Predictions of a model fitted to DFT for possibly hypothetical materials

Al(100)/single-layer BiOCl contact by ML-r2SCAN+rVV10 → ideal work of separation (unrelaxed) 0.2 J/m2
monolayer PbI2 on Ta(110) by ML-r2SCAN+rVV10 → ideal work of separation (unrelaxed) 2.3 J/m2
Ta2Se/single-layer MoSe2 contact by ML-r2SCAN+rVV10 → ideal work of separation (unrelaxed) 0.3 J/m2
Bi(01-12)/single-layer InSe contact by ML-r2SCAN+rVV10 → ideal work of separation (unrelaxed) 0.3 J/m2
monolayer HfSe2 on Tl(10-10) by ML-r2SCAN+rVV10 → ideal work of separation (unrelaxed) 0.5 J/m2
Mo(111)/single-layer SnS2 contact by ML-r2SCAN+rVV10 → ideal work of separation (unrelaxed) 7.9 J/m2
Re(0001)/single-layer ZrNCl contact by ML-r2SCAN+rVV10 → ideal work of separation (unrelaxed) 0.5 J/m2
Cu(110)/single-layer SnSe contact by ML-r2SCAN+rVV10 → ideal work of separation (unrelaxed) 1.6 J/m2